- AlSb(001)–YLa2 interface: ML-r2SCAN with HSE06 band edges (remark: this method failed a lab check) n-type barrier height 0.42 eV
- GaSb(100)–TaNi2Ga interface: ML-r2SCAN with HSE06 band edges (remark: this method failed a lab check) n-type barrier height 0.36 eV
- AlGaAs2(001)–Au2Pb interface: ML-r2SCAN with HSE06 band edges (remark: this method failed a lab check) n-type barrier height 1.13 eV
- InP(100)–WIr3 interface: ML-r2SCAN with HSE06 band edges (remark: this method failed a lab check) n-type barrier height 0.38 eV